Compound, Symmetry, Method, Remark, Result
crystalline Nb₃Ru on top of amorphous ZrO₂, -, ML-r²SCAN, a learned potential made the glass, unrelaxed Wad 3.33 J/m²
USr₂Ag₂S₆, "C2/m, no. 12", ML-r2SCAN+rVV10, -, effective mass of electrons 19.4 m0
a-SiO₂/a-HfO₂ interface with Ra–Mg oxide interlayer (cation ratio 50:50), -, ML-r²SCAN, a learned potential made the glass; this method failed a lab check; the HfO2 is largely crystalline, change in threshold voltage -0.813 V
IrNb (101̄1) surface, "R3̄m, no. 166", ML-r²SCAN, -, work function 4.12 eV